bilayer Ca2ZnO2Br2 was studied in ML-r2SCAN+rVV10 (remark: this method failed a lab check), where its ideal work of separation equals 0.289 J m-2.

Within ML-r2SCAN+rVV10 with HSE06 band edges, Ni(111) on KCl(110) (rock salt structure) is found to have an n-type Schottky barrier of 2.52 eV.